## Ba6Cl2O12PtRu2 (P-3m1, trigonal)
ML-r²SCAN results
vibrational free energy (298 K): 4 meV/atom

## ScTiSbO6 (Pbcn)
ML-r²SCAN results
vibrational free energy (298 K): 53 meV/atom

## Ge5O15Sr6 (R32, rhombohedral)
ML-r2SCAN+U results
vibrational free energy (298 K): 25 meV/atom

## CeCsF6Rb2 (P2_1/c, monoclinic)
ML-r2SCAN+U results
vibrational free energy (298 K): -39 meV/atom